# Estimates from a network trained on simulations for materials that may not exist

## SnAuAsS2 (Cmc21, #36), (151) face
ML-DFT-r2SCAN results
specific surface energy: 0.23 J/m^2